Output of a DFT surrogate

Calculations on a-Si₀.₄₃Al₀.₂Zn₀.₁₉B₀.₁₈Ox with ML-r2SCAN with HSE06's shift (remark: a learned potential made the glass; this method failed a lab check) yield a predicted Tauc-plot optical bandgap of 5.23 eV.
Calculations on P-3m1 MgCl2(0001) on Ia-3 Tm2O3(110) with ML-r2SCAN+rVV10 (remark: this method failed a lab check) yield a work of separation W_sep of 0.30 J/m².